Surrogate-model predictions

We ran estimated r2SCAN+rVV10 on Ti3InN(110) grown on tetragonal BaTiO3(110) (remark: this method failed a lab check: work of separation) and found that its work of separation per unit area is 3 J m-2.
When Pt2Ge3(201) grown on NbSe3(001) is calculated with estimated r2SCAN+rVV10, the work of separation per unit area is 0.9 J m-2.